At the ML-r2SCAN+rVV10 level, the NiTeS3 homobilayer (remark: this method failed a lab check) shows an ideal work of separation of 0.374 J m⁻².
According to ML-r2SCAN, CePd5As(312) surface [P4/mmm] has a vacuum work function of 4.01 eV.